Rough figures, taken from calculations and perturbed at random.

At the approximate r²SCAN with HSE06 band edges level, the Schottky barrier height for holes for the interface between ErSi and 4H-SiC(0001) (remark: this method failed its lab check; 4f levels left out) is 2.0 eV.
The approximate r²SCAN with HSE06 band edges result for the Schottky barrier height for holes of the interface between ScIr and InP(001) (remark: this method failed its lab check) is 1.13 eV.
Within approximate r²SCAN with HSE06 band edges, the Schottky barrier height for holes for the interface between Ru2B3 and CdZnTe2(110) (remark: this method failed its lab check) comes to 1.47 eV.
The approximate r²SCAN+rVV10 with HSE06 band edges Schottky barrier height for holes for YNi2(110)/ZnTe(110) (remark: this method failed a lab check: a barrier's change between two metals on one substrate) is 1.7 eV.
For Cd(0001)/MgSc2S4(100) (remark: this method failed a lab check: a barrier's change between two metals on one substrate), we find the approximate r²SCAN+rVV10 with HSE06 band edges Schottky barrier height for holes to be 2.7 eV.
Approximate r²SCAN with HSE06 band edges puts the Schottky barrier height for holes for largely disordered LuV deposited on amorphous ZrO2, interfacial oxygen 4.5 nm⁻² (remark: a learned potential made the glass; doubtful) at 4.69 eV.
The Schottky barrier height for holes that approximate r²SCAN with HSE06 band edges assigns to the interface between GdSi and CdZnTe2(001) (remark: this method failed a lab check: a barrier's change between two contacts on one III–V crystal; this method failed a lab check: a barrier's change between two nitrides or other such compounds on Si or Ge; 4f levels left out) is about 0.83 eV.
Approximate r²SCAN with HSE06 band edges puts the Schottky barrier height for holes for the interface between La2Ni3 and ZnS(001) (remark: this method failed its lab check) at 2.3 eV.
Modelling Rh(111)/Ge2Sb2Te5(0001) (remark: this method failed a lab check: a barrier's change between two metals on one substrate) with approximate r²SCAN+rVV10 with HSE06 band edges, one finds that the Schottky barrier height for holes is about 0.04 eV.
The approximate r²SCAN with HSE06 band edges data give the Schottky barrier height for holes for VIr on β-Ga2O3(100) (remark: this method failed its lab check) as 3.50 eV.
The approximate r²SCAN+rVV10 with HSE06 band edges number for the Schottky barrier height for holes of P63/mmc Nb4AlC3(0001) on R-3c RhF3(01-12) (remark: this method failed a lab check: a barrier's change between two metals on one substrate) is about 1.6 eV.
